Cu₃Mo₂O₉ (space group P-1) / ML-r2SCAN and PBEsol+U / sub-gap reflectivity R 0.137
CaCdSiO₄ (space group Pnma) / ML-HSE06 / sub-gap reflectivity R 0.072
Mg₂SnTe₃ (space group P-3m1) / ML-r2SCAN and r2SCAN+rVV10 / sub-gap reflectivity R 0.315
Bi₂MnGeO₆ (space group R-3m) / ML-HSE06 / sub-gap reflectivity R 0.158
Sr₃GaP₃ (space group P3₂21) / ML-r2SCAN / sub-gap reflectivity R 0.225
Rb₃CoSnPdF₁₂ (space group Pmc2₁) / ML-HSE06 / sub-gap reflectivity R 0.0422
Ba3P4O13 (space group C2/c) / ML-r2SCAN / sub-gap reflectivity R 0.0557
ZnBa₃Se₄ (space group P-43m) / ML-HSE06 / sub-gap reflectivity R 0.143